Machine-learning estimates, not calculations

At the estimated r2SCAN+rVV10 level, a film of Bi2TeO5(100) on BaSrTi2O6(110) [perovskite (100)] shows a separation work of 1.23 J/m^2.
According to estimated r2SCAN+rVV10, a film of Ac(111) on LaYO3(110) (remark: this method failed a lab check: work of separation) has a separation work of 1.25 J/m^2.
At the estimated r2SCAN+rVV10 level, Pnma HfSi(210) on Im-3m Na(110) shows a separation work of 0.97 J/m^2.
At the estimated r2SCAN+rVV10 level, a film of NbB(010) on GeS(100) (remark: this method failed a lab check: work of separation) shows a separation work of 2.67 J/m^2.